Estimates, from a fitted model

Columns: ML-estimated lattice thermal conductivity [W m⁻¹ K⁻¹]; ML-estimated average atomic volume [Å³]; ML-estimated Debye temperature [K]
CaCu2GeO4 is 2.17, 12.6, 350
Cu5Si3Sb2Pd6 is 1.82, 14.7, 262
NbPdBi is 2.97, 20, 184
ZrAlAgS4 is 1.77, 21, 277
RuTe1.5Ag0.5 is 2.21, 22, 191
CsAg7Se4 is 0.226, 23, 149
CuTiO3 is 4.90, 11.0, 451
cubic ZrCuBi (#216) is 3.64, 20, 243